Output of a DFT surrogate for known or invented materials (not first-principles results)

ML-r2SCAN run on Ag2RhV2S6 (P-1), (1-10) surface, from the bulk band edges finished: E_vac − E_VBM = 5.61 eV
ML-HSE06 run on Li2Pt(IO3)6 (P3), interstitial H (remark: further charges may be stable) finished: E(0/-) - E_VBM = 2.75 eV
ML-HSE06 run on orthorhombic calcium magnesium titanium oxide CaMg2Ti2O7 (Imm2, orthorhombic), (010) face, from the bulk band edges finished: E_vac − E_VBM = 7.15 eV
ML-r²SCAN+rVV10 run on orthorhombic bismuth sulfide (Bi2S3) (Pnma, orthorhombic), point defect V_Bi⁰, under bismuth-rich conditions finished: E_form = 3.10 eV
ML-r²SCAN with hybrid band edges run on amorphous Ti0.9Si0.1O2/4H-SiC heterojunction (remark: a learned potential made the glass; this method failed a lab check) finished: conduction band offset (Ti0.9Si0.1O2 relative to 4H-SiC) = -0.23 eV
ML-r2SCAN run on tetragonal MgAl4SiAs6 (P-42_1m, tetragonal), (101) face, from the bulk band edges finished: E_vac − E_VBM = 5.36 eV
ML-r2SCAN run on amorphous SiO2/HfO2 with an oxide layer of 75% Ba and 25% Sr (remark: a learned potential made the glass; this method failed a lab check; the HfO2 is largely crystalline) finished: ΔVth = -1.325 V
ML-r²SCAN+U run on monoclinic K2Sr2Co3Cl2F12 (P2_1/c, monoclinic) finished: electron band mass = 29 m0
ML-HSE06 run on orthorhombic strontium lutetium oxide (SrLu2O4) (Pnma, orthorhombic), (001) face, from the bulk band edges finished: E_vac − E_VBM = 6.22 eV
ML-r2SCAN run on hexagonal La3Zr3SnTeCl3O13 (P6_3/m, hexagonal) finished: predicted band gap Eg = 2.98 eV
ML-RPBE run on orthorhombic intermetallic NiAg2 (Immm, orthorhombic), (110) face finished: adsorption energy of OH calculated with the RPBE functional = 0.38 eV
ML-r²SCAN+rVV10 with HSE06 band edges run on ZrTe2 (0001) contact on Zn2V2O7 (021) (remark: this method failed a lab check) finished: barrier height ΦBn = 0.41 eV
ML-r2SCAN run on hexagonal gold antimonide AuSb (P6_3/mmc, hexagonal), point defect V_Sb⁰, under antimony-rich conditions finished: E_form = 0.59 eV
ML-G0W0 with spin-orbit coupling run on tetragonal Li4Ge4ClO8F3 (I-4, tetragonal) finished: predicted band gap Eg = 7.35 eV
an ML model of a dielectric-dependent hybrid + SOC run on Sr0.5Ca0.5Zr0.75Ti0.25O3/LaScO3, strained to NdScO3 (001) (remark: this method failed a lab check) finished: valence band offset (Sr0.5Ca0.5Zr0.75Ti0.25O3 relative to LaScO3) = -0.33 eV
ML-r2SCAN run on Mg3La3Ir (Fd-3m) finished: enthalpy of formation = -0.34 eV per atom